ML estimates (not simulated directly)

BaSr$_2$B$_6$C$_6$ (Pnnm) (evaluated at temperature T = 300 K) was studied in ML-r²SCAN, where its lattice thermal conductivity (c) equals 10.6 W/(m K).

Within ML-r²SCAN, Be2SiO4 (R-3) (at 300 K) is found to have a lattice thermal conductivity (c) of 74 W/(m K).

MnZn$_4$S$_5$ (P3m1) (evaluated at temperature T = 300 K) was studied in ML-r²SCAN, where its lattice thermal conductivity (c) equals 18.2 W/(m K).

Within ML-r²SCAN, Sr$_3$Ge$_6$O$_9$N$_4$ (P3) (evaluated at temperature T = 300 K) is found to have a lattice thermal conductivity (c) of 1.03 W/(m K).

Within ML-r²SCAN, ZnGa$_4$P$_4$S (R3m) (evaluated at temperature T = 300 K) is found to have a lattice thermal conductivity (c) of 28.1 W/(m K).

Sr$_2$Y$_6$Mn$_3$B$_3$O$_{22}$ (P$\bar{1}$) (evaluated at temperature T = 300 K) was studied in ML-r2SCAN+U, where its lattice thermal conductivity (c) equals 3.25 W/(m K).

Within ML-r²SCAN, Rb$_3$Ac$_7$PuB$_2$O$_{18}$ (C222$_1$) (evaluated at temperature T = 300 K) is found to have a lattice thermal conductivity (c) of 1.45 W/(m K).

Within ML-r2SCAN+rVV10, BiTeBr (I$\bar{4}$) (evaluated at temperature T = 300 K) is found to have a lattice thermal conductivity (c) of 0.62 W/(m K).

SrNi$_3$(CO$_3$)$_4$ (R32) (evaluated at temperature T = 300 K) was studied in ML-r2SCAN+U, where its lattice thermal conductivity (c) equals 2.74 W/(m K).

Within ML-r²SCAN, Zr$_{15}$VO$_{32}$ (P1) (evaluated at temperature T = 300 K) is found to have a lattice thermal conductivity (c) of 5.6 W/(m K).

In$_2$Nb$_6$MgCl$_{18}$ (R$\bar{3}$) (evaluated at temperature T = 300 K) was studied in ML-r2SCAN+U, where its lattice thermal conductivity (c) equals 0.44 W/(m K).

DyInO$_3$ (Pnma) (evaluated at temperature T = 300 K) was studied in ML-r²SCAN, where its lattice thermal conductivity (c) equals 1.68 W/(m K).